compound  symmetry  functional  K/μ
Bi3AuRh6Ca  P-6m2  ML-r2SCAN  3.54
CaRh6SiMg3  I4mm  ML-r2SCAN  2.41
LuNb2NiGeMo4  Pmn2_1  ML-r2SCAN  2.18
Ir8Ni3Cu2Mn3  P-3m1  ML-r2SCAN  2.08
Hg3Cu2Zn4Ge3Te12  Amm2  ML-r2SCAN  2.22
Cu2MgSiSe2S2  C2  ML-r2SCAN  2.49
PtCaBa  Cmcm  ML-r2SCAN+rVV10  2.10
HfZrZn2Al2  P-3m1  ML-r2SCAN  1.32
BaMgZn3BiSb5  P312  ML-r2SCAN+rVV10  2.05
Ni4In6Mg2Sr3  Immm  ML-r2SCAN  2.14
WScSr2O6  Pbam  ML-r2SCAN+U  2.10
Co2Rh2Mg  P-1  ML-r2SCAN  2.48
InCu2Te7As5  R-3m  ML-r2SCAN  2.09
Pt12La  I4/mmm  ML-r2SCAN  4.21
Rh13PtNi6Ta5Sr3  P6/mmm  ML-r2SCAN  2.39
In2CuIr2RhY3  Amm2  ML-r2SCAN  3.19
SnGaMg2Ca  I4mm  ML-r2SCAN  1.45
La2Pd2TiIn  P-6m2  ML-r2SCAN  4.08
CrGdSi  P4/nmm  ML-r2SCAN  1.38
Si2WIn6  Immm  ML-r2SCAN  2.31
Ru3PdAg2Al3Mn3  P-1  ML-r2SCAN  2.21
AuPd3Ta4  R-3  ML-r2SCAN  3.12
Ga5CoSc  P4/mmm  ML-r2SCAN  1.70
PdNi4La2Sb3  P-4m2  ML-r2SCAN  3.26